Estimated by a model fitted to DFT

Formula & Space group & Case & Theory & Remark & Result \\
\hline
polar orthorhombic HfO2 & - & interstitial H with Zr at a site normally held by Hf as its nearest neighbour & estimated HSE06 & - & fixed-charge binding energy for Zr_Hf(0) + H_i(-1) → Zr_Hf–H_i(-1) 0.11 eV \\
alpha-Al2O3 & R-3c & complex of the Na interstitial and Zr at a site normally held by Al at nearest-neighbour separation & estimated HSE06 & - & neutral complex dissociation energy 1.89 eV \\
3C-SiC & - & O on the Si site paired with a Si vacancy in the -2 charge state & ML-estimated r2SCAN & - & hopping barrier for long-range diffusion 5.78 eV \\
diamond cubic Si & Fd-3m & Se substituting for Si next to the Fe_i defect & ML-estimated HSE06 & - & energy gain upon Se_Si(0) + Fe_i(0) → Se_Si–Fe_i(0) 0.57 eV \\
hexagonal La2O3 & P-3m1 & silicon replacing a lanthanum atom next to a tellurium atom occupying an oxygen site & ML-estimated HSE06 & shallow levels aren't counted & ε(+3/+1) − E_V 1.79 eV \\
wurtzite BeO & - & first-neighbour pair formed by Hf on the Be sublattice and a single Na interstitial & ML-predicted HSE06 & shallow levels aren't counted & -2/-3 charge-state transition energy above the VBM 9.25 eV \\
ZrO2 & P42/nmc & Ga_int carrying total charge +1, tetragonal & ML-estimated r2SCAN & - & migration barrier 1.54 eV \\
InGaZnO4 & P2/m & Fe_In-Li_Zn pair, an ordered alloy & ML-HSE06 & shallow levels aren't counted & energy of the 0/-1 transition above the valence band top 0.83 eV \\
wurtzite ZnO & P63mc & Si on the O site beside a Ga atom occupying a Zn site & surrogate HSE06 & - & binding energy (positive if they attract) (between neutral defects) 0.24 eV \\
α-quartz SiO2 & - & Be on Si's site next to Mg on Si's site & ML-estimated HSE06 & - & energy gain upon Be_Si(-1) + Mg_Si(-2) → Be_Si–Mg_Si(-3) -0.77 eV \\
β-Ga2O3 & C2/m & zinc in place of one gallium atom next to interstitial copper & estimated HSE06 & - & energy lowering upon pairing, Zn_Ga(-1) + Cu_i(+1) → Zn_Ga–Cu_i(0) 0.76 eV \\
zircon, ZrSiO4 & - & B substituting for Si immediately neighbouring interstitial C & ML-HSE06 & shallow levels aren't counted & transition level below conduction band (+3/+1) 3.41 eV \\
wurtzite GaN & P63mc & N at an interstitial site directly beside one Mn atom in an interstitial position & ML-HSE06 & - & binding energy when E_F lies at mid-gap 1.41 eV \\
bulk hexagonal BN & - & one Ca atom in place of a host B atom next to substitutional W on the B site & ML-predicted HSE06 & shallow levels aren't counted & ε(+2/+1) referenced to the valence band edge 1.78 eV \\
AlN & - & Br interstitial carrying total charge +3, wurtzite & ML-predicted r2SCAN & - & long-range migration barrier 1.97 eV \\